Predictions of a model fitted to DFT for materials that may not exist (not simulated directly):

Y-Pd-Ag compound Y$_4$Pd$_3$Ag [#25] by ML-r2SCAN => bulk modulus B$_0$ 84 GPa
SbIS2 [P-1] by ML-r²SCAN+rVV10 => bulk modulus B$_0$ 16.3 GPa
FrAlH4 [I41/amd] by ML-r2SCAN => bulk modulus B$_0$ 12.6 GPa
Ti-Co-Pd compound Ti$_6$Co$_5$Pd [#71] by ML-r2SCAN => bulk modulus B$_0$ 162 GPa
La2PdIn [P4/mmm] by ML-r2SCAN => bulk modulus B$_0$ 59 GPa
Ta-Pt-Pd-Zn compound TaPt$_{13}$Pd$_2$Zn$_4$ [#12] by ML-r2SCAN => bulk modulus B$_0$ 230 GPa
zinc molybdenum tungsten oxide (Zn$_{15}$Mo$_2$W$_3$O$_{30}$) [#161] by ML-r2SCAN => bulk modulus B$_0$ 122 GPa
Ba3Bi2VO9 [P-3m1] by ML-r2SCAN => bulk modulus B$_0$ 129 GPa
potassium zinc selenide (K$_2$ZnSe$_2$) [#71] by ML-r²SCAN+rVV10 => bulk modulus B$_0$ 25.5 GPa
Zr-Au-Pd compound ZrAu$_2$Pd$_2$ [#129] by ML-r2SCAN => bulk modulus B$_0$ 167 GPa
NiCoN [P4/mmm] by ML-r2SCAN => bulk modulus B$_0$ 213 GPa
B-type promethium oxide by ML-r2SCAN => bulk modulus B$_0$ 140 GPa